Task: estimate the ML-r²SCAN+U result for MgLa2FeO6 (space group R3).
Answer: TD derived from the average phonon frequency 601 K

Task: estimate the ML-r²SCAN result for YCa2H7 (space group P4_12_12).
Answer: TD derived from the average phonon frequency 1337 K

Q: What does ML-r²SCAN give for Ca2Eu3Ag6 (space group Imma)?
A: The TD derived from the average phonon frequency is 171 K.

Task: estimate the ML-r²SCAN result for sodium lanthanum sulfide (space group R-3m).
Answer: TD derived from the average phonon frequency 310 K

Q: What does ML-r²SCAN give for CuCdO2 (space group Cmme)?
A: The TD derived from the average phonon frequency is 530 K.

Q: What does ML-r²SCAN+U give for RaGdScPb3O7 (space group I4/mmm)?
A: The TD derived from the average phonon frequency is 458 K.

Task: estimate the ML-r²SCAN+rVV10 result for HgSiSb2 (space group I-42d).
Answer: TD derived from the average phonon frequency 287 K

Q: What does ML-r²SCAN+rVV10 give for Cs3La2I9 (space group R-3)?
A: The TD derived from the average phonon frequency is 130 K.

Task: estimate the ML-r²SCAN+rVV10 result for Rb3La2Br9 (space group P4/mmm).
Answer: TD derived from the average phonon frequency 160 K

Q: What does ML-r²SCAN give for Sr3AgSbO6 (space group R-3c)?
A: The TD derived from the average phonon frequency is 522 K.

Task: estimate the ML-r²SCAN result for Cu2IrGeO4 (space group I-42m).
Answer: TD derived from the average phonon frequency 610 K

Q: What does ML-r²SCAN give for Ag2In2TeS3 (space group C2)?
A: The TD derived from the average phonon frequency is 289 K.